# Output of a DFT surrogate for real and hypothetical materials (not calculations)

According to ML-r2SCAN+rVV10, Pb(111) on RuB2(110) (ruthenium diboride structure) (remark: this method failed a lab check) has an ideal work of separation of 1.60 J m-2.

According to ML-r2SCAN+rVV10, CuPd(110) on SnO2-ended BaSnO3(001) (cubic perovskite structure) (remark: this method failed a lab check) has an ideal work of separation of 1.73 J m-2.

At the ML-r2SCAN+rVV10 level, Be(0001) on PtCoO2(01−12) (delafossite structure) (remark: this method failed a lab check) shows an ideal work of separation of 2.76 J m-2.

According to ML-r2SCAN+rVV10, CuPd (110)/Ta-terminated tungsten carbide-type TaN (0001) (remark: this method failed a lab check) has an ideal work of separation of 5.15 J m-2.

According to ML-r2SCAN+rVV10, Cu3Au (111)/Hf-terminated SrHfO3 (010) (remark: this method failed a lab check) has an ideal work of separation of 1.14 J m-2.

According to ML-r2SCAN+rVV10, CuZn(110) on LaAlO3(10−10) (rhombohedral perovskite structure) (remark: this method failed a lab check) has an ideal work of separation of 0.81 J m-2.

According to ML-r2SCAN+rVV10, Pb (001)/Sn-terminated SrSnO3 (010) (remark: this method failed a lab check) has an ideal work of separation of 0.84 J m-2.

According to ML-r2SCAN+rVV10, Ni (111)/W2C (111) (remark: this method failed a lab check) has an ideal work of separation of 3.96 J m-2.